compound	symmetry	functional	K_0 [GPa]
SnHg3Ge4S8Cl8	Cc	ML-r2SCAN	10.7
GdY3C	Pm-3m	ML-r2SCAN	59
ordered Ba2Sn0.25Ge0.75O3	Cmc2_1, #36	ML-r2SCAN+rVV10	60
Ba9Nb2O(TiN2)N8	P-1, #2	ML-r2SCAN	62
Ti2MoBr	P4/mmm	ML-r2SCAN	89
Hf3Ti3Zn3OsC2	Cmcm, #63	ML-r2SCAN	155
MnInMoO4	Imma, #74	ML-r2SCAN+U	156
Cr2MnC	Cmcm, #63	ML-r2SCAN	186